crystal & symmetry & system & method & remark & result \\
\hline
Al$_{2}$Ca$_{4}$Sb$_{2}$Se$_{3}$ & No. 194 & - & ML-r²SCAN & - & predicted energy band gap 0.9 eV \\
non-crystalline Si$_{0.55}$Al$_{0.31}$P$_{0.14}$O$_{x}$ & - & - & ML-r2SCAN+rVV10 & a learned potential made the glass & formation energy per atom -2.9 eV per atom \\
amorphous Ti70Nb15Al15 & - & - & ML-r²SCAN & a learned potential made the glass; the modulus is about 15% above a fully relaxed glass's & tensile modulus 102 GPa \\
Sc$_{2}$PtCoO$_{6}$ & No. 14 & - & ML-r2SCAN+U and HSE06 & - & optical dielectric constant 5.4 \\
CsTlO2 & R-3m & Mn on Tl's site & ML-HSE & further charges may be stable & trap level E$_{t}$ − E$_{v}$ (0/+1) 1.3 eV \\
Re$_{6}$NGa$_{3}$ & No. 186 & (11$\bar{2}$0) surface plane & ML-r²SCAN & - & work function Φ 4.7 eV \\
Li6Hf3Ga2Te9S3 & C2/m & - & ML-r2SCAN+rVV10 & - & electron effective mass 0.5 m₀ \\
BiBa in contact with SiO$_{2}$ & - & - & ML-r²SCAN & a learned potential made the glass & unrelaxed work of separation 1.3 J/m^2 \\
non-crystalline B$_{0.34}$Al$_{0.3}$Ta$_{0.25}$Nb$_{0.11}$O$_{x}$ & - & - & ML-r²SCAN & a learned potential made the glass & DC dielectric constant 9 \\
Zn$_{8}$TeSe$_{2}$S$_{5}$ & No. 111 & - & ML-r²SCAN & - & predicted energy band gap 1.9 eV \\
BeTi$_{4}$P$_{6}$O$_{24}$ & No. 2 & neutral missing oxygen atom (VO), in the oxygen-rich limit & ML-r²SCAN & - & defect formation energy 4.3 eV \\
KNbO$_{3}$/Ba$_{0.5}$Sr$_{0.5}$Zr$_{0.75}$Sn$_{0.25}$O$_{3}$ heterojunction on NdScO$_{3}$(001) & - & - & an ML model of a dielectric-dependent hybrid with spin–orbit coupling & this method failed a lab check & valence band offset (KNbO$_{3}$ relative to Ba$_{0.5}$Sr$_{0.5}$Zr$_{0.75}$Sn$_{0.25}$O$_{3}$) 0.6 eV \\
Pu3CrMo8Pt3 & Pm & - & ML-r²SCAN & - & plasma frequency 2.3 eV \\
Cs2RbCuO2 & C2/c & - & ML-r2SCAN+U & - & shear modulus 8 GPa \\
NbGa$_{3}$S$_{8}$ & No. 166 & - & ML-r2SCAN+rVV10 & - & predicted energy band gap 0.0 eV \\
As2OS2 & P4/nmm & O and S on each other's sites, charge: 0 & ML-r2SCAN+rVV10 & - & E$_{f}$ (close antisite pair) 1.1 eV \\